Neural-network predictions for known or invented materials

With ML-r2SCAN+rVV10 with HSE06 band edges, we obtain for iron incorporated on the tin sublattice in stannite Ag2CdSnS4 (in the growth that favours it most) (remark: further charges may be stable) a midgap formation energy of 0.90 eV.
With ML-r2SCAN with HSE06 band edges, we obtain for Cl on O's site in Ge2WO7 in P21/c (in the growth that favours it most) (remark: further charges may be stable) a midgap formation energy of 0.29 eV.
Calculations on chlorine incorporated on the oxygen sublattice in orthorhombic SrY2O4 in #63 (in the growth that favours it most) with ML-r2SCAN with HSE06 band edges (remark: further charges may be stable) yield a midgap formation energy of -0.07 eV.
With an ML model of the study of a defect (r2SCAN+rVV10, against HSE06's band edges), we obtain for Ca on In's site in InAs in F-43m (remark: further charges may be stable) an energy of formation of the defect with the Fermi energy at the gap centre, in the growth limit that favours it of 1.78 eV.